# Estimates from a network trained on simulations for materials that may not exist

rankinite (Ca3Si2O7), P interstitial by an ML model of the study of a defect (r2SCAN, against HSE06's band edges) (remark: further charges may be stable) → defect formation energy E_f (EF at midgap, most favorable chemical potentials) 3.55 eV
Rb2SrThS4 in P2/m, (100) facet by ML-r2SCAN+rVV10 → valence band maximum below the vacuum level 4.00 eV
MgTiO3 in R-3, interstitial Pt, in the growth that favours it most by ML-r2SCAN with HSE06 band edges (remark: further charges may be stable) → formation energy ΔEf with the Fermi level at the center of the bandgap 3.82 eV
a-B17Co78Mo5 by ML-r²SCAN (remark: a learned potential made the glass; the modulus is about 15% above a fully relaxed glass's) → Young's modulus of elasticity 176 GPa
Sn in I41/amd, dilute La solute by ML-r²SCAN → impurity solution energy relative to its pure element -1.61 eV
Tl2InAlSn4 in Cc by ML-r2SCAN+rVV10 → E_form 0.05 eV atom⁻¹
Ge3N4 in P-43m by ML-r²SCAN → electron effective mass m* 0.241 m₀
NbMoGeSi3 in P21/c, (010) facet by ML-r²SCAN → work function Φ 4.26 eV
AlP (110) covered by Ho2O2Se (01-11) by ML-r2SCAN+rVV10 with HSE06 band edges (remark: 4f levels left out) → valence band offset Ev(film) − Ev(substrate) -0.23 eV
TiTaAl2 in I4/mmm, (001) facet by ML-r²SCAN → E_surf 2.31 J/m^2
Ti in P63/mmc, dilute Al solute by ML-r²SCAN → impurity solution energy relative to its pure element -1.01 eV
ordered W0.5Mo0.5Se2 in Cmm2, neutral Se vacancy, Se-rich regime by ML-r2SCAN+rVV10 → E_form 3.04 eV
crystalline Tc3FeN4 gate electrode on a-ZrO2 by ML-r²SCAN (remark: a learned potential made the glass) → work of adhesion Wad for rigid separation 2.13 J/m^2
BaSnP2 in I-42d, Ba migration by the interstitial mechanism, charge: 2, path: the easiest by ML-r2SCAN+rVV10 on a learned potential's paths → migration energy 0.49 eV
Pt (111) on a BaO (001) substrate by ML-r2SCAN+rVV10 with HSE06 band edges → n-type Schottky barrier height 2.10 eV
Cu(Ba) alloy at 700 K by ML-r²SCAN → Gibbs energy of GB segregation -2.29 eV